Output of a DFT surrogate for materials that may not exist (not calculations).

Formula  Space group  System  Theory  Remark  Result
Zr  #191  Sn in dilute solid solution  ML-r2SCAN meta-GGA  -  enthalpy of solution from the pure element -1.2 eV
LiLuSeS  #160  -  ML-r2SCAN meta-GGA  -  mean κ_lat at 300 K with no phonon–isotope scattering (r2SCAN phonon BTE) 3.0 W m-1 K-1
bilayer InI3  -  -  ML-r2SCAN+rVV10  this method failed a lab check  separation energy per unit area 0.19 J m-2
Sr3AlN3 (strontium aluminum nitride)  #176  (0001) surface, from the bulk band edges  ML-r2SCAN meta-GGA  -  valence band maximum below the vacuum level 3.4 eV
Ni2Ga3 on Si(110), with segregated Er  -  -  ML-r2SCAN meta-GGA  -  specific interfacial energy 0.4 J m-2
LaAlO3 (lanthanum aluminum oxide)  #62  O vacancy (V_O) diffusion, ion charge: -2, path: the easiest  ML-r2SCAN on a learned potential's paths  -  activation barrier for hopping 0.5 eV
ordered Zn0.25Cd0.5Hg0.25SiP2  #9  -  ML-r2SCAN meta-GGA  -  static dielectric constant κ 13
Zn0.0625Mg0.9375S0.0625Se0.9375/In0.8125Al0.0625Ga0.125As, coherently strained to (001)-oriented In0.625Al0.375As  -  -  ML-HSE06+SOC  this method failed a lab check  barrier height for holes going from Zn0.0625Mg0.9375S0.0625Se0.9375 to In0.8125Al0.0625Ga0.125As -1.8 eV